Cu₄HfTe₄ (space group I4̄2m); ML-r2SCAN+rVV10 and r2SCAN; longitudinal e_max: 0.02 C m⁻²